ML estimates for real and hypothetical materials.

an ML model of a dielectric-dependent hybrid+SOC predicts that the junction between Sr$_{x}$Pb$_{1-x}$ZrO$_{3}$ (x = 0.5) and NaSbO$_{3}$ (substrate: BaTiO$_{3}$(001)) (remark: this method failed a lab check) has a ΔE$_{c}$ (NaSbO$_{3}$ relative to Sr$_{0.5}$Pb$_{0.5}$ZrO$_{3}$) of -2.77 eV.
an ML model of a dielectric-dependent hybrid+SOC predicts that Sr0.5Pb0.5TiO3/KNbO3 on KTaO3(001) (remark: this method failed a lab check) has a ΔE$_{c}$ (KNbO$_{3}$ relative to Sr$_{0.5}$Pb$_{0.5}$TiO$_{3}$) of -0.60 eV.
an ML model of a dielectric-dependent hybrid+SOC gives the junction between K$_{x}$Na$_{1-x}$NbO$_{3}$ (x = 0.5) and K$_{0.5}$Ag$_{0.5}$Ta$_{0.25}$Nb$_{0.75}$O$_{3}$ (substrate: KTa$_{0.25}$Sb$_{0.75}$O$_{3}$(001)) (remark: this method failed a lab check) a ΔE$_{c}$ (K$_{0.5}$Ag$_{0.5}$Ta$_{0.25}$Nb$_{0.75}$O$_{3}$ relative to K$_{0.5}$Na$_{0.5}$NbO$_{3}$) of 0.03 eV.
an ML model of a dielectric-dependent hybrid+SOC gives the junction between PbZr$_{x}$Ti$_{1-x}$O$_{3}$ (x = 0.25) and AgNbO$_{3}$ (substrate: Ba$_{0.5}$Pb$_{0.5}$SnO$_{3}$(001)) (remark: this method failed a lab check) a ΔE$_{c}$ (AgNbO$_{3}$ relative to PbZr$_{0.25}$Ti$_{0.75}$O$_{3}$) of -0.35 eV.
an ML model of a dielectric-dependent hybrid+SOC gives AgTa0.5Nb0.5O3/BiAl0.25Sc0.75O3 on a (001) Ba0.5Pb0.5TiO3 substrate (remark: this method failed a lab check) a ΔE$_{c}$ (BiAl$_{0.25}$Sc$_{0.75}$O$_{3}$ relative to AgTa$_{0.5}$Nb$_{0.5}$O$_{3}$) of 0.87 eV.
an ML model of a dielectric-dependent hybrid+SOC predicts that the junction between KTaO$_{3}$ and YSc$_{x}$In$_{1-x}$O$_{3}$ (x = 0.25) (substrate: PrScO$_{3}$(001)) (remark: this method failed a lab check) has a ΔE$_{c}$ (YSc$_{0.25}$In$_{0.75}$O$_{3}$ relative to KTaO$_{3}$) of 1.69 eV.
an ML model of a dielectric-dependent hybrid+SOC predicts that the junction between CaSnO$_{3}$ and NaSbO$_{3}$ (substrate: LaScO$_{3}$(001)) (remark: this method failed a lab check) has a ΔE$_{c}$ (NaSbO$_{3}$ relative to CaSnO$_{3}$) of -1.71 eV.
an ML model of a dielectric-dependent hybrid+SOC gives β-AlGaO3/β-La2O3 on β-Al0.5Ga1.5O3(−201) (remark: this method failed a lab check) a ΔE$_{c}$ (β-La$_{2}$O$_{3}$ relative to β-AlGaO$_{3}$) of 0.57 eV.
an ML model of a dielectric-dependent hybrid+SOC predicts that the junction between β-AlGaO$_{3}$ and β-Al$_{0.5}$In$_{0.25}$Ga$_{1.25}$O$_{3}$ (substrate: β-Al$_{1.25}$Ga$_{0.75}$O$_{3}$(010)) (remark: this method failed a lab check) has a ΔE$_{c}$ (β-Al$_{0.5}$In$_{0.25}$Ga$_{1.25}$O$_{3}$ relative to β-AlGaO$_{3}$) of -0.99 eV.
an ML model of a dielectric-dependent hybrid+SOC gives the junction between Ba$_{0.5}$Ca$_{0.5}$Zr$_{0.75}$Sn$_{0.25}$O$_{3}$ and SrHfO$_{3}$ (substrate: NdScO$_{3}$(001)) (remark: this method failed a lab check) a ΔE$_{c}$ (SrHfO$_{3}$ relative to Ba$_{0.5}$Ca$_{0.5}$Zr$_{0.75}$Sn$_{0.25}$O$_{3}$) of 0.42 eV.
an ML model of a dielectric-dependent hybrid+SOC predicts that Ba0.5Ca0.5TiO3/NaTa0.25Sb0.75O3 on AgNbO3(001) (remark: this method failed a lab check) has a ΔE$_{c}$ (NaTa$_{0.25}$Sb$_{0.75}$O$_{3}$ relative to Ba$_{0.5}$Ca$_{0.5}$TiO$_{3}$) of -0.13 eV.
an ML model of a dielectric-dependent hybrid+SOC gives the junction between KTa$_{x}$Nb$_{1-x}$O$_{3}$ (x = 0.5) and Sr$_{x}$Pb$_{1-x}$HfO$_{3}$ (x = 0.5) (substrate: PbHf$_{0.25}$Sn$_{0.75}$O$_{3}$(001)) (remark: this method failed a lab check) a ΔE$_{c}$ (Sr$_{0.5}$Pb$_{0.5}$HfO$_{3}$ relative to KTa$_{0.5}$Nb$_{0.5}$O$_{3}$) of 1.84 eV.
an ML model of a dielectric-dependent hybrid+SOC predicts that the junction between β-(Al$_{x}$Ga$_{1-x}$)$_{2}$O$_{3}$ (x = 0.625) and β-Al$_{1.25}$In$_{0.25}$Ga$_{0.5}$O$_{3}$ (substrate: β-Al$_{0.25}$Ga$_{1.75}$O$_{3}$(001)) (remark: this method failed a lab check) has a ΔE$_{c}$ (β-Al$_{1.25}$In$_{0.25}$Ga$_{0.5}$O$_{3}$ relative to β-Al$_{1.25}$Ga$_{0.75}$O$_{3}$) of -0.46 eV.
an ML model of a dielectric-dependent hybrid+SOC predicts that SrTiO3/Ba0.5Sr0.5HfO3 on PbSnO3(001) (remark: this method failed a lab check) has a ΔE$_{c}$ (Ba$_{0.5}$Sr$_{0.5}$HfO$_{3}$ relative to SrTiO$_{3}$) of 1.95 eV.
an ML model of a dielectric-dependent hybrid+SOC predicts that the junction between LaGaO$_{3}$ and PbZrO$_{3}$ (substrate: SrTiO$_{3}$(001)) (remark: this method failed a lab check) has a ΔE$_{c}$ (PbZrO$_{3}$ relative to LaGaO$_{3}$) of -1.59 eV.
an ML model of a dielectric-dependent hybrid+SOC gives the junction between PbSnO$_{3}$ and BaSn$_{x}$Ge$_{1-x}$O$_{3}$ (x = 0.5) (substrate: PbHfO$_{3}$(001)) (remark: this method failed a lab check) a ΔE$_{c}$ (BaSn$_{0.5}$Ge$_{0.5}$O$_{3}$ relative to PbSnO$_{3}$) of -1.91 eV.
an ML model of a dielectric-dependent hybrid+SOC predicts that SrTiO3/Sr0.5Pb0.5ZrO3 on LaInO3(001) (remark: this method failed a lab check) has a ΔE$_{c}$ (Sr$_{0.5}$Pb$_{0.5}$ZrO$_{3}$ relative to SrTiO$_{3}$) of 1.58 eV.
an ML model of a dielectric-dependent hybrid+SOC gives the junction between SrSn$_{x}$Ge$_{1-x}$O$_{3}$ (x = 0.75) and CaZrO$_{3}$ (substrate: LaGaO$_{3}$(001)) (remark: this method failed a lab check) a ΔE$_{c}$ (CaZrO$_{3}$ relative to SrSn$_{0.75}$Ge$_{0.25}$O$_{3}$) of 2.20 eV.
an ML model of a dielectric-dependent hybrid+SOC gives the junction between β-Al$_{0.75}$In$_{0.5}$Ga$_{0.75}$O$_{3}$ and β-(Al$_{x}$Ga$_{1-x}$)$_{2}$O$_{3}$ (x = 0.125) (substrate: β-In$_{0.25}$Ga$_{1.75}$O$_{3}$(010)) (remark: this method failed a lab check) a ΔE$_{c}$ (β-Al$_{0.25}$Ga$_{1.75}$O$_{3}$ relative to β-Al$_{0.75}$In$_{0.5}$Ga$_{0.75}$O$_{3}$) of 0.18 eV.
an ML model of a dielectric-dependent hybrid+SOC gives the junction between SrTiO$_{3}$ and Sr$_{x}$Pb$_{1-x}$TiO$_{3}$ (x = 0.5) (substrate: Ba$_{0.5}$Pb$_{0.5}$HfO$_{3}$(001)) (remark: this method failed a lab check) a ΔE$_{c}$ (Sr$_{0.5}$Pb$_{0.5}$TiO$_{3}$ relative to SrTiO$_{3}$) of -0.12 eV.
an ML model of a dielectric-dependent hybrid+SOC gives the junction between K$_{x}$Ag$_{1-x}$NbO$_{3}$ (x = 0.5) and NaNbO$_{3}$ (substrate: KNbO$_{3}$(001)) (remark: this method failed a lab check) a ΔE$_{c}$ (NaNbO$_{3}$ relative to K$_{0.5}$Ag$_{0.5}$NbO$_{3}$) of 0.18 eV.
an ML model of a dielectric-dependent hybrid+SOC predicts that BiScO3/SrTiO3 on CaZr0.75Ti0.25O3(001) (remark: this method failed a lab check) has a ΔE$_{c}$ (SrTiO$_{3}$ relative to BiScO$_{3}$) of -0.64 eV.
an ML model of a dielectric-dependent hybrid+SOC gives the junction between β-(Al$_{x}$In$_{1-x}$)$_{2}$O$_{3}$ (x = 0.75) and β-AlIn$_{x}$Ga$_{1-x}$O$_{3}$ (x = 0.25) (substrate: β-Al$_{1.5}$In$_{0.25}$Ga$_{0.25}$O$_{3}$(001)) (remark: this method failed a lab check) a ΔE$_{c}$ (β-AlIn$_{0.25}$Ga$_{0.75}$O$_{3}$ relative to β-Al$_{1.5}$In$_{0.5}$O$_{3}$) of -0.25 eV.
an ML model of a dielectric-dependent hybrid+SOC predicts that the junction between La$_{x}$Bi$_{1-x}$InO$_{3}$ (x = 0.5) and NaSbO$_{3}$ (substrate: KNbO$_{3}$(001)) (remark: this method failed a lab check) has a ΔE$_{c}$ (NaSbO$_{3}$ relative to La$_{0.5}$Bi$_{0.5}$InO$_{3}$) of -2.57 eV.